# ML estimates for possibly hypothetical materials

Q: What does ML-r2SCAN+rVV10 shifted to the HSE06 gap give for monoclinic C6H5O3P (No. 4)?
A: The refractive index n (λ → ∞) is 1.77.

Q: What does ML-r2SCAN+U shifted to the HSE06 gap give for tetragonal Li4GeTi2SiO10 (No. 115)?
A: The refractive index n (λ → ∞) is 1.86.

Q: What does ML-r2SCAN shifted to the HSE06 gap give for Co2TeO6 (P42/mnm)?
A: The refractive index n (λ → ∞) is 2.35.

Task: estimate the ML-r2SCAN shifted to the HSE06 gap result for tetragonal Fr3ReO4 (No. 139).
Answer: refractive index n (λ → ∞) 1.94

Task: estimate the ML-r2SCAN+rVV10 shifted to the HSE06 gap result for monoclinic Ba2Cu2PuS5 (No. 12).
Answer: refractive index n (λ → ∞) 2.78

Q: What does ML-r2SCAN+rVV10 shifted to the HSE06 gap give for Ca6AsP2I3 (C2/m)?
A: The refractive index n (λ → ∞) is 2.37.

Task: estimate the ML-r2SCAN+rVV10 shifted to the HSE06 gap result for tetragonal KRbOsO4 (No. 82).
Answer: refractive index n (λ → ∞) 1.79

Task: estimate the ML-r2SCAN+U shifted to the HSE06 gap result for monoclinic SnMn2F6 (No. 12).
Answer: refractive index n (λ → ∞) 1.62

Task: estimate the ML-r2SCAN+U shifted to the HSE06 gap result for Ba8Mn3Os4WO24 (R-3m).
Answer: refractive index n (λ → ∞) 2.45

Task: estimate the ML-r2SCAN+rVV10 shifted to the HSE06 gap result for tetragonal Cs2TeI2Cl4 (No. 99).
Answer: refractive index n (λ → ∞) 2.19

Q: What does ML-r2SCAN+rVV10 shifted to the HSE06 gap give for C6H18MgN4O12Se2 (P-1)?
A: The refractive index n (λ → ∞) is 1.64.

Q: What does ML-r2SCAN shifted to the HSE06 gap give for TbPSeS3 (R-3)?
A: The refractive index n (λ → ∞) is 2.37.

Task: estimate the ML-r2SCAN shifted to the HSE06 gap result for tetragonal MgCaGe2P4 (No. 82).
Answer: refractive index n (λ → ∞) 2.97

Q: What does ML-r2SCAN shifted to the HSE06 gap give for Na3PtSc3Se8 (P21)?
A: The refractive index n (λ → ∞) is 2.72.

Q: What does ML-r2SCAN+U shifted to the HSE06 gap give for Na3UCl7 (P1)?
A: The refractive index n (λ → ∞) is 1.66.

Task: estimate the ML-r2SCAN shifted to the HSE06 gap result for orthorhombic BaAg2SiS4 (No. 23).
Answer: refractive index n (λ → ∞) 2.34

Task: estimate the ML-r2SCAN+rVV10 shifted to the HSE06 gap result for monoclinic Hg4CdAs2Cl4 (No. 4).
Answer: refractive index n (λ → ∞) 2.43

Q: What does ML-r2SCAN shifted to the HSE06 gap give for hexagonal Y3FeAlS7 (No. 173)?
A: The refractive index n (λ → ∞) is 2.40.

Task: estimate the ML-r2SCAN shifted to the HSE06 gap result for orthorhombic AcPuO5 (No. 61).
Answer: refractive index n (λ → ∞) 2.15

Task: estimate the ML-r2SCAN shifted to the HSE06 gap result for tetragonal Tl2CuPdF6 (No. 139).
Answer: refractive index n (λ → ∞) 1.97

Q: What does ML-r2SCAN+U shifted to the HSE06 gap give for tetragonal Co7Cu2P6O20 (No. 84)?
A: The refractive index n (λ → ∞) is 1.80.

Q: What does ML-r2SCAN+rVV10 shifted to the HSE06 gap give for trigonal KYMgCl6 (No. 163)?
A: The refractive index n (λ → ∞) is 1.64.

Q: What does ML-r2SCAN+rVV10 shifted to the HSE06 gap give for tetragonal AgCu2TaSe4 (No. 111)?
A: The refractive index n (λ → ∞) is 2.54.

Q: What does ML-r2SCAN+U shifted to the HSE06 gap give for triclinic Cu2Si2O5 (No. 1)?
A: The refractive index n (λ → ∞) is 1.71.